Estimated by a model fitted to DFT

Calculations on As substituting for O next to substitutional Lu on the Hf site in HfO2 (Pca21) with surrogate HSE06 yield a binding energy for E_F pinned at mid-gap of -0.21 eV.